{"compound": "amorphous Hf77Ca23 oxide", "method": "ML-r2SCAN+rVV10", "remark": "a learned potential made the glass", "density [g/cm³]": 8.11}
{"compound": "a-Hf30.7Al9.2O30.1N30.1", "method": "ML-r2SCAN+rVV10", "remark": "a learned potential made the glass", "density [g/cm³]": 8.88}
{"compound": "amorphous In68K19B8Na5 oxide", "method": "ML-r2SCAN+rVV10", "remark": "a learned potential made the glass", "density [g/cm³]": 5.70}
{"compound": "a-Hf14.3Zr10.3Sn5.7Si3O66.7", "method": "ML-r2SCAN+rVV10", "remark": "a learned potential made the glass", "density [g/cm³]": 7.10}
{"compound": "a-Al22.3Zn14.6Ga6O57.1", "method": "ML-r2SCAN+rVV10", "remark": "a learned potential made the glass", "density [g/cm³]": 4.10}
{"compound": "amorphous Co84Ta11Cu5", "method": "ML-r2SCAN meta-GGA", "remark": "a learned potential made the glass", "density [g/cm³]": 10.34}
{"compound": "amorphous silver-silicon-antimony-tellurium (3 at.% Ag, 24 at.% Si, 21 at.% Sb and 52 at.% Te)", "method": "ML-r2SCAN+rVV10", "remark": "a learned potential made the glass", "density [g/cm³]": 5.07}
{"compound": "a-Al22.8Mg12.2Si2.9P2.9O59.3", "method": "ML-r2SCAN+rVV10", "remark": "a learned potential made the glass", "density [g/cm³]": 2.96}
{"compound": "a-Si30.6Al9.1O30.7N29.5", "method": "ML-r2SCAN+rVV10", "remark": "a learned potential made the glass", "density [g/cm³]": 2.84}
{"compound": "amorphous B60Si40 oxynitride with 52% N", "method": "ML-r2SCAN+rVV10", "remark": "a learned potential made the glass", "density [g/cm³]": 2.25}
{"compound": "a-Si25.7La4.6Al3.5Sr1.4O64.9", "method": "ML-r2SCAN+rVV10", "remark": "a learned potential made the glass", "density [g/cm³]": 3.02}
{"compound": "amorphous Sn73Hf27 oxide", "method": "ML-r2SCAN+rVV10", "remark": "a learned potential made the glass", "density [g/cm³]": 7.32}